Estimates for ideal, clean interfaces

cubic BaMoO3(100) on a cubic LiCl(100) substrate / ML-predicted r2SCAN+rVV10 (remark: this method failed a lab check: work of separation) / work of separation 0.7 J/m²
I4/mcm BaTe2(100) on I4/mmm Ba4As2O(110) / ML-predicted r2SCAN+rVV10 / work of separation 0.9 J/m²
cubic V3Sb(110) on a monoclinic BaBiO3(010) substrate / ML-predicted r2SCAN+rVV10 (remark: this method failed a lab check: work of separation) / work of separation 4.3 J/m²
P-4m2 AlInP2(112) [zincblende (110)] on I4/m Ba2CaWO6(112) / ML-predicted r2SCAN+rVV10 / work of separation 1.3 J/m²
orthorhombic SrSn(111) on an orthorhombic IrSi(101) substrate / ML-predicted r2SCAN+rVV10 / work of separation 1.8 J/m²
hexagonal Ti3AlC2(0001) on a cubic NiAl(111) substrate / ML-predicted r2SCAN+rVV10 / work of separation 4.3 J/m²
hexagonal SrPd5(11-21) on a cubic YbPd(110) substrate / ML-predicted r2SCAN+rVV10 / work of separation 2.7 J/m²
rhombohedral Bi3Se4(0001) on a hexagonal Nb4AlC3(0001) substrate / ML-predicted r2SCAN+rVV10 / work of separation 3 J/m²
cubic CaTe(100) on a tetragonal Cu2CdSnTe4(001) substrate / ML-predicted r2SCAN+rVV10 / work of separation 0.6 J/m²
interface between Au(001) and LaPO4(001) / ML-predicted r2SCAN+rVV10 (remark: this method failed a lab check: a work of adhesion's change between two substrates) / work of separation 0.7 J/m²
tetragonal Ba2HfS4(001) on a cubic CaF2(110) substrate / ML-predicted r2SCAN+rVV10 / work of separation 0.5 J/m²
orthorhombic BaMgF4(010) on an orthorhombic LaYO3(100) substrate / ML-predicted r2SCAN+rVV10 / work of separation 1 J/m²
cubic MgPd(111) on a cubic CeO2(111) substrate / ML-predicted r2SCAN+rVV10 (remark: this method failed a lab check: work of separation) / work of separation 1.4 J/m²
orthorhombic ZrGe2(010) on a tetragonal Cu2ZnSnS4(001) substrate / ML-predicted r2SCAN+rVV10 (remark: this method failed a lab check: work of separation) / work of separation 2.1 J/m²
orthorhombic FeB(210) on a cubic ThRh3(100) substrate / ML-predicted r2SCAN+rVV10 / work of separation 4.7 J/m²
TiSi2(111) (Fddd) on a tetragonal Zr2Si(001) substrate / ML-predicted r2SCAN+rVV10 / work of separation 3.7 J/m²
cubic KCl(110) on a rhombohedral RbHoO2(10-14) substrate / ML-predicted r2SCAN+rVV10 / work of separation 0.4 J/m²
interface between Sc(0001) and Ti2N(101) / ML-predicted r2SCAN+rVV10 (remark: this method has passed no lab check, and failed one on pairs that react) / work of separation 3 J/m²
cubic PbSe(100) on a tetragonal Cu2WS4(001) substrate / ML-predicted r2SCAN+rVV10 / work of separation 0.3 J/m²
Fd-3m SrPd2(111) on Fm-3m Rh(100) / ML-predicted r2SCAN+rVV10 / work of separation 2.7 J/m²
orthorhombic NiSi(001) on a cubic Co2MnGe(100) substrate / ML-predicted r2SCAN+rVV10 / work of separation 4.2 J/m²
cubic Ag(110) on a tetragonal PrOBr(001) substrate / ML-predicted r2SCAN+rVV10 (remark: this method failed a lab check: work of separation) / work of separation 0.4 J/m²
Pm-3m RuAl(100) on P-4m2 AlGaAs2(112) [zincblende (110)] / ML-predicted r2SCAN+rVV10 (remark: this method failed a lab check: work of separation) / work of separation 3.9 J/m²
hexagonal TaS2(0001) on a hexagonal TaGe2(10-10) substrate / ML-predicted r2SCAN+rVV10 / work of separation 1.7 J/m²
Fm-3m Co(100) on Pnma Ir2Si(100) / ML-predicted r2SCAN+rVV10 / work of separation 4 J/m²
hexagonal ZrNi3(0001) on a trigonal CaMg2As2(0001) substrate / ML-predicted r2SCAN+rVV10 (remark: this method failed a lab check: work of separation) / work of separation 1.8 J/m²
GaSe(0001) (P-6m2) on a tetragonal CuPN2(110) substrate / ML-predicted r2SCAN+rVV10 / work of separation 0.4 J/m²
orthorhombic PbZrO3(001) on a tetragonal Ba3In2O6(001) substrate / ML-predicted r2SCAN+rVV10 / work of separation 2.7 J/m²
Pm-3m HoTl(100) on Fddd TiGe2(010) / ML-predicted r2SCAN+rVV10 / work of separation 2.8 J/m²
hexagonal ScB2(10-11) on a cubic CdSe(100) substrate / ML-predicted r2SCAN+rVV10 (remark: this method failed a lab check: work of separation) / work of separation 1.3 J/m²
cubic RbBr(100) on a rhombohedral ScAlCO(01-12) substrate / ML-predicted r2SCAN+rVV10 / work of separation 0.3 J/m²
tetragonal SnO2(100) on a hexagonal AlN(11-20) substrate / ML-predicted r2SCAN+rVV10 / work of separation 1.5 J/m²